Surrogate-model predictions for known or invented materials

Calculations on LaNbSe4 (P-1) (at 300 K) with ML-r²SCAN+rVV10 yield a lattice thermal conductivity without isotope scattering of 1.12 W/(m·K).

Calculations on YIr/4H-SiC(000-1) with ML-r²SCAN yield a γ_int of 1.26 J m⁻².

Calculations on La3Pd5Si (Imma) with ML-r²SCAN yield a predicted band gap of 0.00 eV.

With ML-r²SCAN+U and PBEsol+U, we obtain for AgPbZrVO6 (R3m) a total (electronic + ionic) dielectric constant of 98.

With ML-DD-RSH-CAM with spin-orbit coupling, we obtain for Mg3ZnCr2Ge3N8 (P212121) a predicted band gap of 2.45 eV.

Calculations on amorphous Zn79Hf21 oxide with ML-r²SCAN+rVV10 (remark: a learned potential made the glass) yield a density of 6.64 g/cm^3.

Calculations on Mg7Ge (P-6m2) with ML-r²SCAN yield a ħω_p of 5.41 eV.

Calculations on I23 Bi12GeO20(100)/F-43m LiZnN(110), lattice match 2 with ML-r²SCAN+rVV10 with HSE06 band edges yield a valence band step from LiZnN to Bi12GeO20 of -1.79 eV.